These calculated values have been blurred a little, so none is exact

approximate r²SCAN gives interstitial potassium (K_{i}) diffusion in silicon (Si) in Fd-3m (diamond-cubic, q=+1) a migration energy (Em) for three-dimensional transport of 1.44 eV.
approximate r²SCAN gives interstitial indium (In_{i}) diffusion in silicon carbide (SiC) in P63mc (4H, q=+1) a migration energy for two-dimensional diffusion in the (0 0 1) plane of 2.88 eV.
approximate r²SCAN gives interstitial germanium (Ge_{i}) diffusion in zinc telluride (ZnTe) in F-43m (zinc-blende, q=+2) a migration energy (Em) for three-dimensional transport of 0.93 eV.
approximate r²SCAN gives interstitial nitrogen (N_{i}) diffusion in titanium (Ti) in P63/mmc (hcp) a migration energy (Em) for three-dimensional transport of 2.5 eV.
approximate r²SCAN predicts that Li migration by the interstitial mechanism in ZrO2 in P42/nmc (tetragonal, charge +1) (remark: The r2SCAN search in the smaller supercell gave a path whose top lies 1.9 eV above this path's highest saddle in that same cell; r2SCAN's barrier changed by +1.64 eV from the smaller supercell to the larger, so it may not be converged in the cell's size; With this defect the whole of the smaller supercell can distort from the tetragonal structure, and fall in r2SCAN by 0.6 eV) has a migration energy (Em) for three-dimensional transport of 1.86 eV.
approximate r²SCAN predicts that interstitial hydrogen (H_{i}) diffusion in zirconium silicate (ZrSiO4) in I41/amd (zircon-type, q=-1) has a migration energy (Em) for three-dimensional transport of 0.39 eV.
approximate r²SCAN predicts that interstitial chlorine (Cl_{i}) diffusion in indium oxide (In2O3) in Ia-3 (bixbyite, q=+1) has a migration energy (Em) for three-dimensional transport of 0.91 eV.
approximate r²SCAN gives interstitial fluorine (F_{i}) diffusion in tungsten (W) in Im-3m (bcc) a migration energy (Em) for three-dimensional transport of 0.7 eV.
approximate r²SCAN gives C migration by the interstitial mechanism in HfO2 in P21/c (monoclinic, charge +4) a migration barrier along [0 0 1] of 1.1 eV.
approximate HSE06 predicts that interstitial iron (Fe_{i}) diffusion in tin dioxide (SnO2) in P42/mnm (rutile, q=+3, unpaired electrons: 5) has a migration barrier along [0 0 1] of 0.11 eV.
approximate HSE06 predicts that interstitial nitrogen (N_{i}) diffusion in hafnium silicate (HfSiO4) in I41/amd (zircon-type, q=+3) has a migration energy (Em) for three-dimensional transport of 2.49 eV.
approximate HSE06 predicts that interstitial lithium (Li_{i}) diffusion in cadmium telluride (CdTe) in F-43m (zinc-blende, q=+1) has a migration energy (Em) for three-dimensional transport of 0.5 eV.